Fr3TaSe2S2 (C2/c) was studied in ML-r2SCAN+rVV10 shifted to the HSE06 gap, where its static refractive index n(0) equals 2.05.
Hf2Ru3Si2 (R3m) was studied in ML-r2SCAN shifted to the HSE06 gap, where its static refractive index n(0) equals 4.73.